Surrogate-model predictions for real and hypothetical materials (not simulated directly):

| Compound | Space group | System | Functional | Remark | Result |
|---|---|---|---|---|---|
| Cd₂NiO₃ | No. 44 | In atom occupying a Cd lattice site, at the chemical potential limit most favorable to the defect | ML-r²SCAN with HSE06 band edges | further charges may be stable | E_form (E_F at midgap) -1.13 eV |
| K3BP2 | P-1 | O on P's site, in the growth that favours it most | ML-r²SCAN+rVV10 with HSE06 band edges | further charges may be stable | E_form (E_F at midgap) 0.76 eV |
| SrNiF₆ | No. 166 | Li atom occupying a Sr lattice site, at the chemical potential limit most favorable to the defect | ML-r²SCAN with HSE06 band edges | further charges may be stable | E_form (E_F at midgap) 2.43 eV |
| GdBi₃O₆ | No. 166 | antisite Gd on the Bi sublattice, at the chemical potential limit most favorable to the defect | ML-r²SCAN with HSE06 band edges | further charges may be stable | E_form (E_F at midgap) 0.04 eV |
| MgZnSe2 | Pmn21 | F on Se's site | an ML model of the study of a defect (r²SCAN+rVV10, against HSE06's band edges, with one trapped carrier's self-interaction removed) | further charges may be stable | E_f(defect) at E_F = (E_V + E_C)/2 for the most favorable chemical potentials 1.25 eV |
| HoBiTe₃ | No. 160 | Fe atom occupying a Bi lattice site, at the chemical potential limit most favorable to the defect | ML-r²SCAN with HSE06 band edges | further charges may be stable | E_form (E_F at midgap) 0.68 eV |
| CdAl2O4 | Pnma | interstitial H | an ML model of the study of a defect (r²SCAN, against HSE06's band edges) | further charges may be stable | E_f(defect) at E_F = (E_V + E_C)/2 for the most favorable chemical potentials 0.97 eV |
| Ag₂In₂Se₃Te | No. 5 | Te vacancy, at the chemical potential limit most favorable to the defect | ML-r²SCAN+rVV10 with HSE06 band edges | further charges may be stable | E_form (E_F at midgap) 1.76 eV |
| La₃Mo₄O₁₆F | No. 2 | C atom occupying an O lattice site, at the chemical potential limit most favorable to the defect | ML-r²SCAN with HSE06 band edges | further charges may be stable | E_form (E_F at midgap) 3.85 eV |
| K₃SiPo₃ | No. 15 | Li interstitial | an ML model of the study of a defect (r²SCAN+rVV10, against HSE06's band edges) | further charges may be stable | E_f(defect) at E_F = (E_V + E_C)/2 for the most favorable chemical potentials 0.57 eV |
| zinc orthostannate | No. 74 | H interstitial | an ML model of the study of a defect (r²SCAN, against HSE06's band edges) | further charges may be stable | E_f(defect) at E_F = (E_V + E_C)/2 for the most favorable chemical potentials 0.00 eV |
| barium tungstate-II | - | Eu interstitial, at the chemical potential limit most favorable to the defect | ML-r²SCAN with HSE06 band edges | further charges may be stable | E_form (E_F at midgap) 1.21 eV |